Estimated by a model fitted to DFT

With ML-predicted r2SCAN+rVV10, we obtain for CuAlSe2 (110) [I-42d] on a Ga2Se3 (010) [Cc] substrate a work of separation of 1.21 J/m². With ML-predicted r2SCAN+rVV10, we obtain for Ti2InN (0001) [P6_3/mmc] on a KO (111) [Cmce] substrate (remark: this method failed a lab check: work of separation) a work of separation of 0.47 J/m². With ML-predicted r2SCAN+rVV10, we obtain for Pm-3m NdCd(111) on Pm-3m ZrRh3(111) a work of separation of 3.57 J/m². With ML-predicted r2SCAN+rVV10, we obtain for Pd4Se (001) [P-42_1c] on a Ti2O3 (01-12) [R-3c] substrate a work of separation of 2.5 J/m².